Output of a DFT surrogate for known or invented materials (not first-principles results).

Q: What does ML-r²SCAN give for In₈Ag (1 0 1) (I4/mmm)?
A: The work function is 3.99 eV.

Q: What does ML-r2SCAN+rVV10 give for the (2-1-112) surface of NaZnBr3 (R-3)?
A: The ionization potential is 7.03 eV.